Surrogate-model predictions

compound, method, remark, work of separation [J/m²]
Ti5Te4(110) on a Pt2Ge3(100) substrate, ML-estimated r²SCAN+rVV10, -, 1.54
Co2FeAl(110) on an InGaO3(11-20) substrate, ML-estimated r²SCAN+rVV10, this method failed a lab check: work of separation, 1.85
Hf5Ge3(10-10) on a Ta2B(101) substrate, ML-estimated r²SCAN+rVV10, -, 5.19
Pm-3m CoAl(110) on Fm-3m LaSb(100), ML-estimated r²SCAN+rVV10, -, 1.91